Values estimated by a neural network for known or invented materials

crystal & functional & remark & result \\
\hline
BaSn$_{0.25}$Ti$_{0.75}$O$_{3}$/K$_{0.5}$Na$_{0.5}$TaO$_{3}$ interface on a (001) LaAlO$_{3}$ substrate & an ML model of a dielectric-dependent hybrid + spin-orbit coupling & this method failed a lab check & conduction band discontinuity ΔE$_{c}$ (positive if higher in K$_{0.5}$Na$_{0.5}$TaO$_{3}$) 0.2 eV \\
β-(Al$_{0.125}$Ga$_{0.875}$)$_{2}$O$_{3}$/β-Al$_{0.5}$In$_{0.5}$GaO$_{3}$ interface on a (010) β-Al$_{1.25}$Ga$_{0.75}$O$_{3}$ substrate & an ML model of a dielectric-dependent hybrid + spin-orbit coupling & this method failed a lab check & conduction band discontinuity ΔE$_{c}$ (positive if higher in β-Al$_{0.5}$In$_{0.5}$GaO$_{3}$) -0.5 eV \\
KTaO$_{3}$/LaScO$_{3}$ interface on a (001) Sr$_{0.5}$Pb$_{0.5}$ZrO$_{3}$ substrate & an ML model of a dielectric-dependent hybrid + spin-orbit coupling & this method failed a lab check & conduction band discontinuity ΔE$_{c}$ (positive if higher in LaScO$_{3}$) 2.4 eV \\
Sr0.5Pb0.5HfO3/LaScO3 on CaHfO3(001) & an ML model of a dielectric-dependent hybrid + spin-orbit coupling & this method failed a lab check & conduction band discontinuity ΔE$_{c}$ (positive if higher in LaScO$_{3}$) 1.5 eV \\
NaSbO$_{3}$/K$_{0.5}$Na$_{0.5}$NbO$_{3}$ interface on a (001) NdGaO$_{3}$ substrate & an ML model of a dielectric-dependent hybrid + spin-orbit coupling & this method failed a lab check & conduction band discontinuity ΔE$_{c}$ (positive if higher in K$_{0.5}$Na$_{0.5}$NbO$_{3}$) 0.4 eV \\
K$_{0.5}$Ag$_{0.5}$NbO$_{3}$/CaHfO$_{3}$ interface on a (001) GdScO$_{3}$ substrate & an ML model of a dielectric-dependent hybrid + spin-orbit coupling & this method failed a lab check & conduction band discontinuity ΔE$_{c}$ (positive if higher in CaHfO$_{3}$) 3.3 eV \\
SrTiO$_{3}$/La$_{0.5}$Bi$_{0.5}$ScO$_{3}$ interface on a (001) La$_{0.5}$Bi$_{0.5}$ScO$_{3}$ substrate & an ML model of a dielectric-dependent hybrid + spin-orbit coupling & this method failed a lab check & conduction band discontinuity ΔE$_{c}$ (positive if higher in La$_{0.5}$Bi$_{0.5}$ScO$_{3}$) 0.9 eV \\
β-(In$_{0.125}$Ga$_{0.875}$)$_{2}$O$_{3}$/β-Al$_{1.25}$In$_{0.5}$Ga$_{0.25}$O$_{3}$ interface on a ($\bar{2}$01) β-Al$_{0.25}$Ga$_{1.75}$O$_{3}$ substrate & an ML model of a dielectric-dependent hybrid + spin-orbit coupling & this method failed a lab check & conduction band discontinuity ΔE$_{c}$ (positive if higher in β-Al$_{1.25}$In$_{0.5}$Ga$_{0.25}$O$_{3}$) 0.7 eV \\